Crystal & Space group & Method & Predicted bandgap volume deformation potential α$_{V}$ [eV] \\
\hline
hexagonal Cs$_{2}$Sn$_{4}$As$_{3}$P$_{3}$O$_{24}$ & P6$_{3}$/m & ML-r2SCAN & -7.3 \\
rhombohedral Na$_{3}$ZrSbTeS$_{4}$ & R3c & ML-r2SCAN & 1.6 \\